# Machine-learning estimates for known or invented materials (not simulated directly)

1. La₅AgTi₂O₇S₅ (space group Pnma, orthorhombic): ML-r2SCAN+rVV10 ΔEf -3.01 eV per atom
2. Rb3Fe2GaO6 (space group P21): ML-DFT (r2SCAN) ΔEf -1.83 eV per atom